Surrogate-model predictions

{"formula": "film of B2 TmTl(110) on columbite-type CaNb₂O₆(100)", "xc": "surrogate r²SCAN+rVV10", "remark": "this method failed a lab check: work of separation", "work of separation [J m⁻²]": 1.56}
{"formula": "film of MgCu2-type HfMo₂(110) on cubic ZrB₁₂(110)", "xc": "surrogate r²SCAN+rVV10", "work of separation [J m⁻²]": 6.32}